# Output of a DFT surrogate for materials that may not exist

When single-layer ZrNCl on a TaSe2 electrode is calculated with ML-r2SCAN+rVV10, the work of separation without relaxation is 0.23 J m⁻².

We ran an ML model of a dielectric-dependent hybrid+SOC on the junction between PbTixGe1−xO3 (x = 0.25) and CaTiO3 on a (001) La0.5Bi0.5AlO3 substrate (remark: this method failed a lab check) and found that its conduction band offset (CaTiO3 relative to PbTi0.25Ge0.75O3) is 0.20 eV.

We ran ML-HSE06 on F3InMn(012) surface in P-1 (from the bulk band edges) and found that its IP is 4.85 eV.

We ran ML-r2SCAN+rVV10 on amorphous zinc-copper-phosphorus-oxygen (34 at.% Zn, 15 at.% Cu, 42 at.% P and 9 at.% O, 2.915 g/cc) (remark: a learned potential made the glass) and found that its per-atom formation energy is -0.17 eV/atom.

When GeInSe3(0001) surface in P-31m is calculated with ML-r2SCAN, the IP is 6.18 eV.

When AuPtZn2 in P4/mmm is calculated with ML-r2SCAN, the E_f is -0.41 eV/atom.

We ran ML-r2SCAN on BeMg4O5(100) surface in C2/m and found that its IP is 5.41 eV.

We ran ML-r2SCAN on LiYMgWN4 in P21/c and found that its high-frequency dielectric constant ε∞ is 5.19.